Task: estimate the ML-r2SCAN+rVV10 with HSE06 band edges result for Nb(110) in contact with Y2Si2O7(110).
Answer: electron barrier 1.79 eV